Formula & Space group & Case & Theory & Solution enthalpy referenced to the pure solute element [eV] \\
\hline
aluminum & #225 & isolated Sc solute atom & ML-r2SCAN & -1.22 \\
C & P63/mmc & dilute Mn solute & ML-r²SCAN+rVV10 & 5.04 \\
manganese metal & #217 & isolated Al solute atom & ML-r2SCAN & -0.81 \\
bcc chromium metal & - & isolated Al solute atom & ML-r2SCAN & -0.40 \\
bismuth & #166 & isolated Ba solute atom & ML-r²SCAN+rVV10 & -1.31 \\
antimony & #227 & isolated Al solute atom & ML-r2SCAN & 0.12 \\
fcc metallic rhodium & - & isolated Mn solute atom & ML-r2SCAN & -0.84 \\
iron & #194 & isolated Hf solute atom & ML-r2SCAN & 0.13 \\
iridium & #225 & isolated S solute atom & ML-r2SCAN & 2.83 \\
bcc niobium metal & - & isolated Ta solute atom & ML-r2SCAN & -0.01 \\
Ag & P6/mmm & dilute Si solute & ML-r2SCAN & 0.83 \\
face-centered cubic ruthenium metal & - & isolated Zn solute atom & ML-r2SCAN & 0.24 \\
β-titanium & - & isolated Cr solute atom & ML-r2SCAN & 0.29 \\
Hf & P63/mmc & dilute Ir solute & ML-r2SCAN & -0.38 \\
fcc platinum & - & isolated Ta solute atom & ML-r2SCAN & -3.84 \\
dysprosium & #191 & isolated W solute atom & ML-r2SCAN & 1.92 \\